ML-HSE06 with spin-orbit coupling where it matters, averaged at 300 K gives BaHoAgTe3 [No. 63] an avg. m_h* at the HSE06 level of 0.4 m_e.
an ML model of a dielectric-dependent hybrid+SOC gives the junction between SrHfO3 and LaAl0.25Sc0.75O3, strained to PbSnO3 (001) (remark: this method failed a lab check) a CBO (second layer relative to the first layer) of 0.3 eV.